Estimated by a model fitted to DFT

With ML-predicted r2SCAN+rVV10, we obtain for Fdd2 Y3Ge5(010) on P6322 Ni3N(10-11) a work of separation (WoS) of 3.34 J/m2.

Calculations on a film of cubic TmIn3(110) on orthorhombic ZrGe2(010) with ML-predicted r2SCAN+rVV10 yield a work of separation (WoS) of 2.14 J/m2.

With ML-predicted r2SCAN+rVV10, we obtain for P4/mcc NbTe4(110) on Fm-3m Au(110) a work of separation (WoS) of 0.97 J/m2.

With ML-predicted r2SCAN+rVV10, we obtain for C2/m Ni3Sn4(001) on I4/mmm HfH2(101) a work of separation (WoS) of 2.2 J/m2.

With ML-predicted r2SCAN+rVV10, we obtain for a film of tetragonal NbTe4(111) on cubic TiN(100) a work of separation (WoS) of 0.81 J/m2.

Calculations on I4/mmm TaNi2(112) on P63/mmc Ti(10-10) with ML-predicted r2SCAN+rVV10 yield a work of separation (WoS) of 4.94 J/m2.

Calculations on the Ga(010)/TiSi2(010) (C49 type) interface with ML-predicted r2SCAN+rVV10 (remark: this method has passed no lab check, and failed one on pairs that react) yield an interfacial cleavage energy of 2.16 J/m2.

Calculations on a film of cubic Na(100) on monoclinic HfSe3(001) with ML-predicted r2SCAN+rVV10 (remark: this method failed a lab check: work of separation) yield a work of separation (WoS) of 1.15 J/m2.

With ML-predicted r2SCAN+rVV10, we obtain for a film of cubic LaPt2(111) on cubic CuAu3(100) a work of separation (WoS) of 2.95 J/m2.

With ML-predicted r2SCAN+rVV10, we obtain for a film of cubic PdGa(110) on cubic PdAs2(110) a work of separation (WoS) of 2.08 J/m2.

With ML-predicted r2SCAN+rVV10, we obtain for a film of cubic Ag(100) on cubic LaPb3(111) a work of separation (WoS) of 1.57 J/m2.

With ML-predicted r2SCAN+rVV10, we obtain for Fm-3m Al(100) on Pm-3m RuAl(110) a work of separation (WoS) of 4.18 J/m2.

With ML-predicted r2SCAN+rVV10, we obtain for Fm-3m YSe(100) on Fm-3m LaMg3(100) a work of separation (WoS) of 1.09 J/m2.

Calculations on F-43m BeSe(110) on P63/mmc BaAgSb(10-10) with ML-predicted r2SCAN+rVV10 yield a work of separation (WoS) of 0.52 J/m2.

Calculations on the Ba(110)/Ti-terminated tetragonal perovskite-structured PbTiO3(100) interface with ML-predicted r2SCAN+rVV10 (remark: this method failed a lab check: a work of adhesion's change between two substrates) yield an interfacial cleavage energy of 2 J/m2.

With ML-predicted r2SCAN+rVV10, we obtain for a film of cubic Ca(111) on tetragonal KAlF4(001) (remark: this method failed a lab check: work of separation) a work of separation (WoS) of 0.07 J/m2.

Calculations on a film of hexagonal CdBr2(0001) [4H polytype] on rhombohedral MoS2(0001) with ML-predicted r2SCAN+rVV10 yield a work of separation (WoS) of 0.23 J/m2.

Calculations on a film of cubic Nb(110) on rhombohedral RbDyO2(10-14) with ML-predicted r2SCAN+rVV10 (remark: this method failed a lab check: work of separation) yield a work of separation (WoS) of 1.43 J/m2.

Calculations on a film of cubic LaMg(111) on trigonal Ta2C(01-11) with ML-predicted r2SCAN+rVV10 yield a work of separation (WoS) of 2.41 J/m2.

With ML-predicted r2SCAN+rVV10, we obtain for a film of cubic YH2(111) on cubic Mo(110) a work of separation (WoS) of 2.58 J/m2.

Calculations on a film of hexagonal Tl(0001) on rhombohedral Ca2Pt3O8(0001) with ML-predicted r2SCAN+rVV10 (remark: this method failed a lab check: work of separation) yield a work of separation (WoS) of 1.08 J/m2.

With ML-predicted r2SCAN+rVV10, we obtain for P63/mmc MoTe2(0001) on I4/m CsAgO(110) a work of separation (WoS) of 0.33 J/m2.

With ML-predicted r2SCAN+rVV10, we obtain for the Fe(110)/Ti-terminated 211 MAX-structured Ti2GaC(0001) interface (remark: this method has passed no lab check, and failed one on pairs that react) an interfacial cleavage energy of 4.83 J/m2.

With ML-predicted r2SCAN+rVV10, we obtain for a film of hexagonal Ti2AlN(0001) on hexagonal NbSe2(0001) a work of separation (WoS) of 3.09 J/m2.